None of the values below was calculated or measured; each is a machine-learned estimate of what the named method would yield. Some random noise has been added.

With the surrogate HSE functional, the complex binding energy for neutral defects (energy released on pairing) for the Sb<sub>O</sub>–Ru<sub>Sn</sub> center in rutile O<sub>2</sub>Sn works out to 1.90 eV.
For the relaxed separation work (lower of the values for leaving the impurity on the film or on the substrate) of niobium(110) in contact with Ta-terminated ditantalum boride (001) (CuAl2 structure) across an interface containing 0.11 ML of B (remark: this method has passed no lab check, and failed one on pairs that react), surrogate r²SCAN+rVV10 yields about 5.3 J/m².
Our surrogate HSE estimate of the binding energy Eb (positive = bound) for neutral defects for a complex of Cr at an interstitial site and O at the N position in hexagonal BN is 1.2 eV.
This section concerns a vacancy of Y next to Te on O's site in cubic Y2O3 (Ia-3), whose pairing energy (isolated defects minus complex) for neutral defects in surrogate HSE is 4.9 eV.
Modelling a layer of tin(100) on a substrate of zinc aluminate (001) (spinel structure) with B at a dose of 1.0e15 cm^-2 sandwiched between them (remark: this method failed a lab check: a work of adhesion's change between two substrates) with surrogate r²SCAN+rVV10, one finds that the relaxed work of separation (cost per unit area of detaching the film, with the impurity on the more favourable face) is about 1.04 J/m².
Entry for a lattice vacancy complexed with the tantalum interstitial in germanium: surrogate HSE association energy (positive = bound) for neutral defects = 3.2 eV.
Surrogate r²SCAN+rVV10 | a film of cadmium(0001) on hafnium oxide (001) (baddeleyite structure) with H at an areal density of 7.6 nm^-2 at the interface (remark: this method failed a lab check: a work of adhesion's change between two substrates) | relaxed separation work | about 0.43 J/m²
